Surrogate-model predictions

Compound  Symmetry  Case  Theory  Remark  Result
monoclinic HfO₂  P2₁/c, no. 14  N–Ni defect pair (Nᵢ–Niᵢ)  surrogate HSE  shallow levels aren't counted  transition level above valence band (+1/0) 2.56 eV
4H-SiC  P63mc  C on Si's site next to Se on Si's site  surrogate HSE  shallow levels aren't counted  transition level above valence band (+1/0) 2.11 eV
zinc blende CdTe  F4̄3m, no. 216  Fe–Ni defect pair (Fe(Cd)–Niᵢ)  ML-estimated HSE  -  binding energy (positive if they attract) (Fe_Cd(0) + Ni_i(0) → Fe_Cd–Ni_i(0)) 0.24 eV
α-Al₂O₃  R3̄c, no. 167  C–Co defect pair (C(O)–Coᵢ)  surrogate HSE  shallow levels aren't counted  transition level below conduction band (+8/+6) 7.48 eV
alpha-quartz SiO2  P3221  C on O's site next to interstitial Be  surrogate HSE  -  binding energy (positive if they attract) (C_O(0) + Be_i(+2) → C_O–Be_i(+2)) 0.74 eV
diamond-cubic Si  -  Brᵢ diffusion, triply positive  ML-r²SCAN  -  migration barrier 1.89 eV
monoclinic ZrO2  P21/c  Sc on Zr's site next to interstitial N  ML-estimated HSE  -  binding energy (positive if they attract) (Sc_Zr(-1) + N_i(-1) → Sc_Zr–N_i(-2)) -0.05 eV
ordered Hf₀.₅Zr₀.₅O₂  Pc, no. 7  Al–vacancy defect pair (AlHf–VZr), modeled as an ordered alloy  ML-HSE  shallow levels aren't counted  transition level above valence band (-1/-3) 1.87 eV